We used a machine-learned model to estimate what the named method would give for every value below; these are not calculations or measurements. Some random noise has been added.

The E<sub>b</sub> for neutral defects (positive means attraction) that ML-DFT-HSE06 assigns to Sn on Ge's site next to vanadium on Ge's site in diamond-cubic Ge (Fd-3m) is about 0.38 eV.
According to ML-DFT-r2SCAN, the interfacial segregation energy for an extra zinc atom between lattice sites sitting between the VNi2 (relaxed from COD 1523674) film and the Ge (001) surface (remark: an idealized interface) equals about -1.4 eV.
The value we adopt for the ML-r2SCAN+rVV10 relaxed work of separation of Sn (100) in contact with YF3 (010) across an interface containing a sheet density of 9.9e14 chlorine atoms per cm² (remark: this method failed a lab check: a work of adhesion's change between two substrates) is 0.3 J m⁻².
For a system consisting of CuPd (110) on bixbyite-structured In2O3 (110) with a sheet density of 1.4e15 chlorine atoms per cm² trapped beneath the film (remark: this method failed a lab check: a work of adhesion's change between two substrates), the ML-r2SCAN+rVV10 relaxed separation work is 0.66 J m⁻².
In this work, the association energy for neutral defects (> 0 is attractive) for the Na(Ca)–Si(F) complex in calcium fluoride (Fm3̄m) at the ML-DFT-HSE06 level is 3.73 eV.
As for Li replacing Ge complexed with Cu in an interstitial position in zinc-blende Si0.5Ge0.5 (F-43m, ordered alloy phase), the binding energy (positive if they attract) (between neutral defects) with ML-DFT-HSE06 comes out at 3.2 eV.
Density functional theory with ML-DFT-HSE06 puts the binding energy (positive if they attract) (between neutral defects) for a substitutional Se atom paired with a substitutional Te atom (Se_Ge–Te_Ge) in diamond-cubic germanium at 1.45 eV.
